## La in P6_3/mmc, Sc as a dilute alloying solute
ML-r2SCAN meta-GGA results
enthalpy of solution from the pure element: 0.28 eV

## ZrSiTe contact to 1L-SnSe2
ML-r²SCAN+rVV10 results
work of adhesion W_adh for rigid separation: 0.26 J m⁻²

## Sc2Ga3Sn3 in Pmmm
ML-r2SCAN meta-GGA results
estimated bandgap: 0.00 eV

## BaMo3O6(GeO4)2 in P2_1/m
ML-r²SCAN+U results
ΔE_f: -2.12 eV per atom